Crystal  Symmetry  Case  Theory  Remark  Result
Cu2 Se1 Zr1  No. 225  (110) surface plane  an ML model of the study of adsorption in HSE06 (starting from r²SCAN's structures)  -  adsorption energy of CO by HSE06 -1.6 eV
a-SiO2-ZrO2 (29 mol% ZrO2, balance SiO2)  -  -  ML-r²SCAN+rVV10  a learned potential made the glass  density 3.0 g/cm³
Ca2Ge7O16  R-3  (01-12) surface, from the bulk band edges  ML-HSE06  -  ionization energy 8.7 eV
Mn2 Ta1 V1  No. 123  -  ML-r²SCAN  -  estimated band gap 0.0 eV